Learned estimates of DFT results (not simulated directly).

We ran ML-r2SCAN on lutetium diboride on InGaP2 (110) and found that its interfacial energy γ is 0.71 J/m2.
When Zr2Ga on H-terminated diamond (001) is calculated with ML-r2SCAN, the interfacial energy γ is 1.85 J/m2.
When tungsten on cadmium telluride (001) is calculated with ML-r2SCAN, the interfacial energy γ is 2.09 J/m2.
When PtSi on diamond(001) is calculated with ML-r2SCAN, the interfacial energy γ is 3.87 J/m2.
When Rh3Se8 on InAlAs2 (001) is calculated with ML-r2SCAN, the interfacial energy γ is 0.50 J/m2.
When Hf2Ga3 on cadmium selenide (000-1) is calculated with ML-r2SCAN, the interfacial energy γ is 0.22 J/m2.
We ran ML-r2SCAN on niobium diboride on SiGe (110) and found that its interfacial energy γ is 1.24 J/m2.
We ran ML-r2SCAN on molybdenum disilicide on β-Ga2O3 (010) and found that its interfacial energy γ is 1.85 J/m2.
When Nb3In on GaSb(001) is calculated with ML-r2SCAN, the interfacial energy γ is 0.59 J/m2.
When ZrIr3 on O-terminated diamond (001) is calculated with ML-r2SCAN, the interfacial energy γ is -2.16 J/m2.
We ran ML-r2SCAN on VNi2 on aluminum antimonide (110) and found that its interfacial energy γ is 0.65 J/m2.
When Ni3Sn4 on Si(001) is calculated with ML-r2SCAN, the interfacial energy γ is 0.73 J/m2.
When ErGa2 on germanium (001) is calculated with ML-r2SCAN, the interfacial energy γ is 0.40 J/m2.
We ran ML-r2SCAN on vanadium aluminum carbide on indium arsenide (001) and found that its interfacial energy γ is 0.64 J/m2.
When Ti2Ga3 on O-terminated diamond (001) is calculated with ML-r2SCAN, the interfacial energy γ is -4.18 J/m2.
When TaPd3 on Ga2AsSb (001) is calculated with ML-r2SCAN, the interfacial energy γ is 0.36 J/m2.
We ran ML-r2SCAN on PdZn on aluminum phosphide (110) and found that its interfacial energy γ is 1.05 J/m2.
When La3In on AlGaN2 (10-10) is calculated with ML-r2SCAN, the interfacial energy γ is -0.56 J/m2.
We ran ML-r2SCAN on Ni3Sn4 on Ga2AsP(110) and found that its interfacial energy γ is 0.91 J/m2.
When strontium on gallium nitride (000-1) is calculated with ML-r2SCAN, the interfacial energy γ is 0.45 J/m2.
We ran ML-r2SCAN on palladium diarsenide on gallium nitride (0001) and found that its interfacial energy γ is 1.80 J/m2.
When MgIr2 on gallium nitride (10-10) is calculated with ML-r2SCAN, the interfacial energy γ is 1.51 J/m2.
We ran ML-r2SCAN on MnNi3 on SiGe(001) and found that its interfacial energy γ is 0.70 J/m2.
When Y3Au2 on aluminum antimonide (110) is calculated with ML-r2SCAN, the interfacial energy γ is -0.48 J/m2.